Estimated by a model fitted to DFT

| crystal | space group | system | method | remark | result |
|---|---|---|---|---|---|
| diamond cubic silicon | Fd-3m, No. 227 | substitutional Se impurity complexed with vanadium at an interstitial site | ML-predicted HSE06 hybrid DFT | shallow levels aren't counted | E_CBM - E(2+/+) 1.02 eV |
| anatase TiO2 | I41/amd | single Fe interstitial directly beside C substituting for O | ML-predicted HSE06 | shallow levels aren't counted | transition level above valence band (+5/+4) 2.85 eV |
| InGaZnO4 | P2/m | Al_Zn-Hf_Zn pair, an ordered alloy | ML-HSE06 | - | binding energy with pair and constituents neutral -0.51 eV |
| zinc-blende GaP | - | nearest-neighbour pair of the As-on-Ga substitution and substitutional F on the P site | estimated HSE06 | shallow levels aren't counted | ε(0/-1) − E_V 2.03 eV |
| SiGe, ordered as zinc blende (the real alloy is random) | - | Li_i defect as a nearest neighbour of a single C interstitial | surrogate HSE06 | - | binding energy of the -1 complex 1.42 eV |
| w-AlN | - | first-neighbour pair formed by the Al monovacancy and the In-on-Al substitution | ML-HSE06 | - | binding energy for E_F pinned at the conduction band's bottom 0.15 eV |
| 4H-SiC | P63mc | complex of Ag in place of one C atom and Sc on the Si site | ML-estimated HSE06 | - | charge-conserving binding energy for Ag_C(-2) + Sc_Si(-1) → Ag_C–Sc_Si(-3) -0.33 eV |
| β-Ga2O3 | - | Mg at a Ga site paired with a P atom occupying an O site | surrogate HSE06 | - | charge-conserving binding energy for Mg_Ga(-1) + P_O(+5) → Mg_Ga–P_O(+4) 2.37 eV |
| SnO2 | - | mobile interstitial Mn [+1], rutile | ML-predicted HSE06 | - | energy barrier for diffusion (excluding formation) 0.34 eV |
| ZrO2 | - | S on interstitial sites, q = 0, tetragonal | ML-predicted r2SCAN | - | rate-limiting migration barrier 1.08 eV |
| orthorhombic Si2N2O | - | complex of substitutional As on the N sublattice and Ni replacing a Si atom | ML-HSE06 | - | binding energy (Fermi level at mid-gap) 1.3 eV |
| α-Al2O3 | - | Mo on Al's site next to Zn on Al's site | ML-HSE06 | - | binding energy (positive if they attract) (between neutral defects) 3.96 eV |
| wurtzite GaN | P63mc | La in place of one Ga atom next to P substituting for N | estimated HSE06 | - | binding energy associated with La_Ga(+1) + P_N(0) → La_Ga–P_N(+1) 0.08 eV |
| C | Fd-3m | complex of S occupying one C site and the F interstitial at nearest-neighbour separation | ML-estimated HSE06 | shallow levels aren't counted | ε(+1/0) above the valence band maximum 3.38 eV |
| TiN | - | substitutional In on the N sublattice diffusing with a N vacancy, rock-salt | surrogate r2SCAN | - | activation energy for migration 4.61 eV |
| Y3Al5O12 | Ia-3d | interstitial Hf atoms in the +2 charge state, garnet | estimated r2SCAN | - | energy barrier for diffusion (excluding formation) 1.36 eV |
| low quartz (SiO2) | - | substitutional Be on the Si site with a single Li atom replacing Si as its nearest neighbour | estimated HSE06 | - | complex binding energy for total charge 0 3.08 eV |
| rock-salt MgO | - | C in place of one O atom paired with a vacancy on the O site | ML-predicted HSE06 | - | energy released by the reaction C_O(+2) + v_O(+2) → C_O–v_O(+4) -0.6 eV |
| bixbyite Y2O3 | - | substitutional Zn on the Y site next to a single Cl atom replacing O | ML-HSE06 | shallow levels aren't counted | +4/+2 level, VBM-referenced 0.33 eV |
| bixbyite In2O3 | - | C substituting for O paired with a S atom occupying an O site | estimated HSE06 | - | fixed-charge binding energy for C_O(+6) + S_O(+2) → C_O–S_O(+8) -2.28 eV |
| 2H-WSe2 | P63/mmc | Mo on W's site next to Zr on W's site | surrogate HSE06 | - | binding energy of the -2 complex -0.15 eV |
| AlAs | - | interstitially diffusing Zn in charge state 0, zinc-blende | estimated r2SCAN | - | migration enthalpy 0.87 eV |
| m-HfO2 | - | Hf on O's site next to a vacancy of Hf | estimated HSE06 | shallow levels aren't counted | ε(0/-2) above the valence band maximum 3.79 eV |
| ZnS | F-43m | +1 state of F_S + V_S complex, zinc-blende | ML-predicted HSE06 | - | hopping barrier for long-range diffusion 2.58 eV |